Estimated by a model fitted to DFT

| Crystal | Theory | Remark | Ideal work of separation (W_sep) [J m⁻²] |
|---|---|---|---|
| Pt(110)/FeAs2(010) | ML-predicted r2SCAN+rVV10 | this method failed a lab check: work of separation | 2.8 |
| P63/mmc LiO(0001) on C2/c SrAl4O7(100) | ML-predicted r2SCAN+rVV10 | - | 1 |
| V3B2(201)/Hf3Al3C5(0001) | ML-predicted r2SCAN+rVV10 | - | 3.3 |
| LaGa2(10-11)/Ho(10-10) | ML-predicted r2SCAN+rVV10 | - | 2.2 |